## interface between Ru (0001) and YTaO4 (010)
ML-r2SCAN+rVV10 with HSE06 band edges results
electron injection barrier: 1.28 eV